# Surrogate-model predictions for materials that may not exist (not calculations)

Ia-3 Mg3P2(110) on F-43m AlSb(110) / ML-r²SCAN+rVV10 with HSE06 band edges / hole barrier from Mg3P2 into AlSb -1.3 eV
F-43m AlP(110) on R-3m MgB9N(0001) / ML-r²SCAN+rVV10 with HSE06 band edges / hole barrier from AlP into MgB9N -0.5 eV
Pm-3m Na3OCl(110) on P42/mnm SnO2(110) / ML-r²SCAN+rVV10 with HSE06 band edges / hole barrier from Na3OCl into SnO2 2.5 eV
P21/c La2SiO5(10-1) on F-43m GaSb(100) / ML-r²SCAN+rVV10 with HSE06 band edges / hole barrier from La2SiO5 into GaSb -4.0 eV
cubic silver chloride (100)/rhombohedral alumina(0001) interface / ML-r²SCAN+rVV10 with HSE06 band edges / hole barrier from AgCl into Al2O3 1.3 eV
Pnma La2TiO5(001) on I-42m Cu2CdSiTe4(001) / ML-r²SCAN+rVV10 with HSE06 band edges / hole barrier from La2TiO5 into Cu2CdSiTe4 -2.5 eV
tetragonal zinc tin arsenide (101)/hexagonal zinc oxide (0001)A interface / ML-r²SCAN+rVV10 with HSE06 band edges / hole barrier from ZnSnAs2 into ZnO 2.0 eV
P-3m1 MgCl2(0001) on Cmcm Ta3N5(001) / ML-r²SCAN+rVV10 with HSE06 band edges / hole barrier from MgCl2 into Ta3N5 -4.3 eV